{"compound": "In0.0625Al0.5Ga0.4375N/In0.1875Al0.375Ga0.4375N on Al0.875Ga0.125N(0001)", "method": "ML-HSE06 with spin–orbit coupling", "remark": "this method failed a lab check", "conduction-band edge of In₀.₁₈₇₅Al₀.₃₇₅Ga₀.₄₃₇₅N above that of In₀.₀₆₂₅Al₀.₅Ga₀.₄₃₇₅N [eV]": -0.53}
{"compound": "In₀.₁₂₅Al₀.₂₅Ga₀.₆₂₅P₀.₁₂₅Sb₀.₈₇₅/In₀.₁₂₅Ga₀.₈₇₅P₀.₆₂₅Sb₀.₃₇₅ heterostructure grown on GaP₀.₁₈₇₅Sb₀.₈₁₂₅(001)", "method": "ML-HSE06 with spin–orbit coupling", "remark": "this method failed a lab check", "conduction-band edge of In₀.₁₂₅Ga₀.₈₇₅P₀.₆₂₅Sb₀.₃₇₅ above that of In₀.₁₂₅Al₀.₂₅Ga₀.₆₂₅P₀.₁₂₅Sb₀.₈₇₅ [eV]": -0.38}